Machine-learning estimates:

ruthenium silicide (Ru3Si) (#12) was studied in ML-r2SCAN, where its estimated electronic band gap equals 0.00 eV.
rubidium barium strontium chloride (Rb2BaSr2Cl8) (#2) was studied in ML-r2SCAN+rVV10, where its estimated electronic band gap equals 5.73 eV.
the Zr-Zn-Sn compound Zr2Zn2Sn (#12) was studied in ML-r2SCAN, where its estimated electronic band gap equals 0.00 eV.
Within ML-r2SCAN+rVV10, HgZnAsCl (Pna21) is found to have an estimated electronic band gap of 1.86 eV.
C18H14BrN (#1) was studied in ML-r2SCAN+rVV10, where its estimated electronic band gap equals 3.00 eV.
HfZr6MnN8 (Fm-3m) was studied in ML-PBEsol, where its estimated electronic band gap equals 0.00 eV.
neodymium sulfide (Nd3S4) (#139) was studied in ML-r2SCAN (remark: 4f levels left out), where its estimated electronic band gap equals 0.00 eV.
Within ML-r2SCAN+rVV10, bismuth tin selenide (Bi2SnSe5) (#10) is found to have an estimated electronic band gap of 0.17 eV.
Si28H28CdCl2N8 (#2) was studied in ML-r2SCAN+rVV10, where its estimated electronic band gap equals 2.34 eV.
Within ML-r2SCAN+rVV10, strontium indium bismuth nitride (Sr5In3Bi2N5) (#2) is found to have an estimated electronic band gap of 0.00 eV.
Ba3ScCO3F7 (#63) was studied in ML-r2SCAN, where its estimated electronic band gap equals 5.69 eV.
Within ML-r2SCAN, sodium lead fluoride (NaPbF3) (#161) is found to have an estimated electronic band gap of 5.04 eV.
Within ML-r2SCAN+rVV10, Ge5As12Se5 (#11) is found to have an estimated electronic band gap of 0.22 eV.
Within ML-r2SCAN+U, yttrium copper manganese oxide (YCuMnO4) (#10) is found to have an estimated electronic band gap of 0.71 eV.
Within ML-r2SCAN, the Y-Au-Zn compound YAu3Zn2 (#62) is found to have an estimated electronic band gap of 0.00 eV.
the Hf-Nb-Mo-Ir compound HfNbMoIr (#216) was studied in ML-r2SCAN, where its estimated electronic band gap equals 0.00 eV.